Crystal; Space group; Case; Method; Remark; Result
interface between Os3Ti and ZrO2, with 7 interfacial O atoms per nm²; -; -; ML-r2SCAN; a learned potential made the glass; unrelaxed work of separation 3.33 J/m²
Ca(OH)F; Pmn21, no. 31; -; ML-r2SCAN and HSE06; -; electronic permittivity 2.31
Ba2TiOF6; Cc; -; ML-r2SCAN+U; without LO-TO splitting; top optical phonon 925 cm-1
amorphous Si–Mg–O–N (32 at.% Si, 6.6 at.% Mg, 43 at.% O and 18.4 at.% N); -; -; ML-r2SCAN with HSE06's shift; "a learned potential made the glass; this method failed a lab check"; estimated Tauc gap 5.51 eV
Ru(10-11)–1L GaSe interface; -; -; ML-r2SCAN+rVV10; -; unrelaxed work of separation 1.23 J/m²
interface between Y5Ge3 and N-terminated diamond(001); -; -; ML-r2SCAN; -; interface energy 1.50 J/m²
stannite-type copper magnesium tin sulfide; -; Cu vacancy hopping, ion charge: 1, path: the easiest; ML-HSE06 on a learned potential's paths; -; migration barrier 1.04 eV
K23AgSi12O36; P1; -; ML-HSE06; -; estimated band gap 4.54 eV
amorphous C58H42 at 2.195 g/cm³; -; -; ML-r2SCAN+rVV10; a learned potential made the glass; Young's modulus 247 GPa
Fm-3m SrS(100) on P42/mnm MnO2(100); -; -; ML-r2SCAN+rVV10 with HSE06 band edges; -; valence offset (film less substrate) 1.23 eV
P-3m1 SrMg2Bi2(0001) on I4/mmm Na2HgO2(001); -; -; ML-r2SCAN+rVV10 with HSE06 band edges; -; valence offset (film less substrate) 2.85 eV
RuMo7Se16; P1, no. 1; -; ML-r2SCAN+rVV10; -; estimated band gap 0.37 eV